Surrogate-model predictions

Compound & Method & Remark & Interface separation energy [J m⁻²] \\
\hline
R-3m RbHoSe2(11-20) on P63mc CdS(10-10) & surrogate r2SCAN+rVV10 & - & 0.6 \\
tetragonal Ta2Se(001) deposited on marcasite-type CuSe2(010) & surrogate r2SCAN+rVV10 & - & 0.4 \\
orthorhombic NiSi(001) deposited on orthorhombic VB(111) & surrogate r2SCAN+rVV10 & - & 3.9 \\
trigonal Ti2O(10-10) deposited on cubic YN(100) & surrogate r2SCAN+rVV10 & this method failed a lab check: work of separation & 2 \\
trigonal IrGe4(10-10) deposited on cubic KMgF3(100) & surrogate r2SCAN+rVV10 & this method failed a lab check: work of separation & 0.3 \\
P63/mmc C(0001) on Fm-3m Th(111) & surrogate r2SCAN+rVV10 & - & 0.8 \\
monoclinic Ba2ZnO3(001) deposited on zircon-type TaBO4(110) & surrogate r2SCAN+rVV10 & - & 1.1 \\
fluorite-type PtIn2(111) deposited on tetragonal TlInSe2(110) & surrogate r2SCAN+rVV10 & this method failed a lab check: work of separation & 0.9 \\